Estimates, from a fitted model

compound | ML-estimated energy gap [electron volts]
GeSbTe3: 0.43
C10H10Cl3.94Br0.06N2Zn: 2.9
B0.94Al0.06 (Pnnm): 1.9
Ge(NCS)2 (C2/m): 3.5
GaSb0.1As0.9: 1.1
InLaS3: 1.6
YbZnO4: 3.0
AgHgPSe4: 1.7
KNb3(SO6)2: 3.4
Eu0.96Nd0.04PO4: 3.3
Li4.37Ga0.89Sn0.24Se1.6S2.4: 3.1
Te14C: 0.57
Ho2.85Eu0.15ScO6: 5.3
AuBr2.94I0.06: 1.4
Si0.15Sn0.85Cu6WS8: 1.6
K0.3Cs0.7NaPrNbO5: 4.3
Gd(AgS)3: 1.8
Mn2Te0.8S0.2Se: 2.2
Na4ZnSi2S6: 3.6
LaB2IO4: 4.6
CuIn2Se4Te3Y2: 1.1
Sb5I0.2Br0.8O7: 2.8
MgHg2S3: 2.0
Pr2MgZnO5: 4.6
LiY0.3La0.7SiS4: 3.6
BaNd2Tl2ZnO8: 2.5
KScSe2: 2.4
In0.81TeO0.19: 1.0
SnO1.6N0.4: 2.6
ZnO0.78Se0.22: 2.5
AlB2N3: 6.0
Al0.3Ga0.7CuO2 (R-3m, No. 166): 2.7